Surrogate-model predictions for known or invented materials (not calculations):

Q: What does ML-r²SCAN+rVV10 give for Ag₃BiSe₄ (space group P2/c)?
A: The absorption of a small sphere in water (700 to 1350 nm) is 9 μm²/μm³.

Task: estimate the ML-r²SCAN result for ordered SnTe₀.₅S₀.₅ (space group R-3m).
Answer: absorption of a small sphere in water (700 to 1350 nm) 1.7 μm²/μm³

Q: What does ML-r²SCAN give for V7CoAg2Pd10 (space group P-1)?
A: The absorption of a small sphere in water (700 to 1350 nm) is 3.7 μm²/μm³.

Q: What does ML-r²SCAN give for Au₂SbSn (space group Pmmm)?
A: The absorption of a small sphere in water (700 to 1350 nm) is 2.0 μm²/μm³.

Q: What does ML-r²SCAN give for Ag₅Ga₇In (space group Imm2)?
A: The absorption of a small sphere in water (700 to 1350 nm) is 1.8 μm²/μm³.

Task: estimate the ML-r²SCAN result for CaLaPdPt (space group Amm2).
Answer: absorption of a small sphere in water (700 to 1350 nm) 7.8 μm²/μm³

Task: estimate the ML-r²SCAN result for ScBa2HfC4 (space group P2/m).
Answer: absorption of a small sphere in water (700 to 1350 nm) 10 μm²/μm³

Task: estimate the ML-r²SCAN result for AlCo₄GaP (space group P4/mmm).
Answer: absorption of a small sphere in water (700 to 1350 nm) 5.4 μm²/μm³

Task: estimate the ML-r²SCAN+rVV10 result for Er₂Ge₃Sc (space group Fm-3m).
Answer: absorption of a small sphere in water (700 to 1350 nm) 7.1 μm²/μm³

Task: estimate the ML-r²SCAN result for ZrGa2Al (space group I-4m2).
Answer: absorption of a small sphere in water (700 to 1350 nm) 5.5 μm²/μm³

Task: estimate the ML-r²SCAN result for CuS₈Zr₄ (space group F-43m).
Answer: absorption of a small sphere in water (700 to 1350 nm) 2.8 μm²/μm³

Task: estimate the ML-r²SCAN result for Ca2Zr2Zn17InPt8 (space group Cc).
Answer: absorption of a small sphere in water (700 to 1350 nm) 4.3 μm²/μm³